# Neural-network predictions for real and hypothetical materials

CaMnN2 (Pnma)
functional: ML-DFT-r2SCAN
intraband plasma frequency: 1.78 eV

Ta6WSb (Pm-3, #200)
functional: ML-DFT-r2SCAN
intraband plasma frequency: 2.97 eV

Hf3TiN2 (Pnnm, #58)
functional: ML-DFT-r2SCAN
intraband plasma frequency: 3.22 eV

Ca2PdIn (R3m, #160)
functional: ML-r²SCAN+rVV10
intraband plasma frequency: 4.50 eV

Au2TiAl (Fm-3m, #225)
functional: ML-DFT-r2SCAN
intraband plasma frequency: 4.91 eV

Ti2NbO6 (I41/amd, #141)
functional: ML-r²SCAN, from the Fermi surface
direction-averaged plasma frequency: 2.08 eV

SiBi3Te8Au8 (P4/mmm, #123)
functional: ML-r²SCAN+rVV10
intraband plasma frequency: 3.87 eV

H2SnSb (Pbcm, #57)
functional: ML-r²SCAN, from the Fermi surface
direction-averaged plasma frequency: 4.51 eV

Ca4Al2Pt3Rh (Pm, #6)
functional: ML-DFT-r2SCAN
intraband plasma frequency: 3.49 eV

La4SiSbNi2 (P2/m, #10)
functional: ML-r²SCAN+rVV10
intraband plasma frequency: 2.23 eV

Y2Co3NiGe4 (P-4m2, #115)
functional: ML-DFT-r2SCAN
intraband plasma frequency: 3.22 eV

Mn2FeB2 (Cmmm)
functional: ML-r²SCAN, from the Fermi surface
direction-averaged plasma frequency: 4.43 eV

Rb3Au7 (Cmmm, #65)
functional: ML-DFT-r2SCAN
intraband plasma frequency: 3.38 eV

Sr2RhIrIn4 (Amm2, #38)
functional: ML-DFT-r2SCAN
intraband plasma frequency: 4.03 eV

Ca2In3Bi2 (P2/c, #13)
functional: ML-DFT-r2SCAN
intraband plasma frequency: 3.52 eV

LiRuGa2 (Fm-3m, #225)
functional: ML-DFT-r2SCAN
intraband plasma frequency: 6.97 eV

MgCo3Ru3P4 (P-6m2, #187)
functional: ML-DFT-r2SCAN
intraband plasma frequency: 2.19 eV

SiNi6Zn2 (P-62m, #189)
functional: ML-DFT-r2SCAN
intraband plasma frequency: 3.86 eV

GdTiB4 (P6/mmm, #191)
functional: ML-DFT-r2SCAN
intraband plasma frequency: 4.72 eV

MnNbGa2Fe2Ir2 (I-43m, #217)
functional: ML-DFT-r2SCAN
intraband plasma frequency: 2.38 eV

RhIn2 (P4/mmm, #123)
functional: ML-DFT-r2SCAN
plasma energy ħω_p (r2SCAN): 6.05 eV

ScNiPtZn (I-4m2, #119)
functional: ML-DFT-r2SCAN
intraband plasma frequency: 5.23 eV

Hf3MnRu2 (P4/mmm, #123)
functional: ML-DFT-r2SCAN
intraband plasma frequency: 3.75 eV

Zr6Mo5Ir (Immm, #71)
functional: ML-DFT-r2SCAN
intraband plasma frequency: 5.76 eV